All values below are estimates from a machine-learned model of what the named method would give, not calculations or measurements. Some random noise has been added.

If ML-estimated r2SCAN is used for the Cu(001)/ruthenium diboride-type RuB2(110) interface after the addition of 1.1e15 Si atoms per square centimetre (remark: not checked against measurements), the resulting work of adhesion (energy per area to part the interface into relaxed surfaces, leaving the impurity where the energy is lower) is 2.37 J/m².
Question: For the Sr(111)/Ta2C(01-11) (anti-CdI2 structure) boundary decorated with Cl at 11.5 atoms per nm² (remark: not checked against measurements), what is the work of separation (relaxed, with the impurity staying on whichever surface gives the lower energy) in ML-estimated r2SCAN? Answer: 0.1 J/m².
Applied to the nearest-neighbour configuration of a vacant lattice site and one Cd atom in place of a host Ge atom in germanium, ML-estimated HSE06 gives the defect binding energy (pair and separate parts all uncharged, positive means bound) as 1.6 eV.
Q: What is the ML-estimated HSE06 neutral-pair binding energy (positive when the pair is more stable than its separate neutral parts) for one Mn atom in place of a host Si atom paired with a substitutional Fe atom at nearest-neighbour distance in Si? A: 1.10 eV.
The ML-estimated r2SCAN number for the minimum segregation energy (interface minus semiconductor interior, at the most favourable site) of a single C interstitial at the plane of contact between Er and Si(111) (remark: an idealized interface) is -3.7 eV.
ML-estimated HSE06 pair binding energy (neutral charge states, negative if unbound) for the nearest-neighbour pair of interstitial Mo and a substitutional Fe atom in Si: about 2.2 eV.
Our ML-estimated HSE06 estimate of the complex binding energy (sum of the two neutral formation energies minus that of the neutral pair) for the 1NN complex of a single N interstitial with a single N interstitial in α-Al2O3 is about 3.53 eV.
What does ML-estimated r2SCAN+rVV10 give for the work of adhesion (energy per area to part the interface into relaxed surfaces, leaving the impurity where the energy is lower) of Ba(110)/Ta2Si(112) (CuAl2 structure) with B at 1.25 monolayer coverage between film and substrate (remark: this method has passed no lab check, and failed one on pairs that react)? 2.5 J/m².
